A fitted model's guesses (not simulated directly)

Crystal, Space group, Functional, Universal elastic anisotropy (A_U)
Y₆Co₆CuSi₃Ru₆, P4̄m2, ML-r2SCAN meta-GGA, 0.62
VGa₇WC₃, Pnma, ML-r2SCAN meta-GGA, 0.280
KNaNbOF5, Pna21, ML-r2SCAN meta-GGA, 0.41
Tl3Cu4BiTe2MoO15, C2/m, ML-r2SCAN meta-GGA, 1.13
Mg₈V₅O₁₆, P1, ML-r²SCAN+U, 0.199
La₃ScTe₄, Cmmm, ML-r²SCAN+rVV10, 5.9
Ta₃Sn₂, P4/mmm, ML-r2SCAN meta-GGA, 0.61
TiVGaP, P6/mmm, ML-r2SCAN meta-GGA, 0.57
Ca2PdAu8, P4/mmm, ML-r2SCAN meta-GGA, 0.89
LiNb₁₀C₁₈, P2₁/c, ML-r2SCAN meta-GGA, 0.221
Ba₇SnSb₂O₂, I4/mmm, ML-r²SCAN+rVV10, 0.079
MnCr₃Ni₁₆B₉As₃, C2, ML-r2SCAN meta-GGA, 0.210
C₁₄H₁₅O₂₂S₄P₃, P1̄, ML-r²SCAN+rVV10, 3.5
Li₁₅MgCu₈Sn₈, F4̄3m, ML-r2SCAN meta-GGA, 1.21
Ca2BiAgO6, C2/m, ML-r2SCAN meta-GGA, 3.7
Sr₃Ca₂Mn₅P₅, P4/nmm, ML-r²SCAN+rVV10, 0.56
AlIn₈Ga₃Sb₃P₉, Amm2, ML-r²SCAN+rVV10, 0.45
InCu₂Au₃, P6/mmm, ML-r2SCAN meta-GGA, 0.62
NbMoO₅, Cm, ML-r²SCAN+U+rVV10, 1.93
NbPt₁₂Ti₃, Pmmn, ML-r2SCAN meta-GGA, 0.181
Ni₂InSn₂, P6₃/mmc, ML-r2SCAN meta-GGA, 0.132
Mg2PtCu3Ga2, P3m1, ML-r2SCAN meta-GGA, 0.35
Sc₄Bi₂PTe, P2/m, ML-r²SCAN+rVV10, 0.75
ScInTe₃, Cmc2₁, ML-r²SCAN+rVV10, 1.68